According to ML-r2SCAN with hybrid band edges, amorphous In0.7Ba0.3O1.35 on monolayer WSe2 (remark: a learned potential made the glass; this method failed a lab check) has an electron barrier of 0.00 eV. According to ML-r2SCAN, CsPd2F5 (space group Imma) (at 300 K) has an isotopically pure lattice thermal conductivity of 1.07 W/(m K). According to ML-r2SCAN+rVV10, HgPdCl6 (space group P-31c, trigonal) has a hole mass of 3.9 m_e. According to ML-r2SCAN, NiSi2 in contact with AlGaN2(0001) has an interface energy of 1.16 J/m². At the ML-r2SCAN level, amorphous Al2O3 with a crystalline PtWC2 metal gate, interfacial oxygen 7 nm⁻² (remark: a learned potential made the glass; this method failed a lab check) shows an effective work function of 5.09 eV. According to ML-r2SCAN+rVV10, Al–Sc–Zr–O glass (25.8 at.% Al, 8.6 at.% Sc, 4.7 at.% Zr and 60.9 at.% O) (remark: a learned potential made the glass) has a Young's modulus of 146 GPa. At the ML-r2SCAN level, CsCuCdF6 (space group Imma, orthorhombic) shows an estimated band gap of 1.30 eV. At the ML-r2SCAN with HSE06 band edges level, WB2 in contact with ZnS(001) (remark: this method failed a lab check) shows an electron barrier of 1.14 eV. At the ML-r2SCAN+rVV10 with HSE06 band edges level, CuAu(101) on PbO(001) (litharge structure) shows an electron barrier of 0.88 eV. According to ML-r2SCAN+rVV10, Ag2ZnSiS4(010) with a SrNb2O6(010) overlayer (remark: this method failed a lab check) has a work of separation of 0.59 J/m². According to ML-r2SCAN, (Ba,Sr)O_x-inserted amorphous SiO2/HfO2 (inserted cations: 50% Ba, 50% Sr) (remark: a learned potential made the glass; this method failed a lab check; the HfO2 is largely crystalline) has a threshold shift of -1.289 V. At the ML-HSE06 level, U on Cs's site in Cs2Ce2US6 (space group C2/m) (remark: further charges may be stable) shows a transition level above valence band (+1/0) of 2.00 eV. At the ML-r2SCAN level, the (112) face of SrCaW2O8 (space group I-4m2, tetragonal) (from the bulk band edges) shows an ionization energy of 7.82 eV. According to ML-r2SCAN, As/Fe site exchange in Au11Fe18As3 (space group P1, triclinic) (charge: 0) has an energy to exchange two nearby atoms of 0.95 eV. At the ML-r2SCAN level, Mg on Ga's site in GaAs (space group F-43m) (remark: further charges may be stable) shows a transition level above valence band (0/-1) of 0.03 eV. According to ML-r2SCAN, Ca2AgAu7 (space group P-4m2, tetragonal) has a formation energy of -0.45 eV per atom.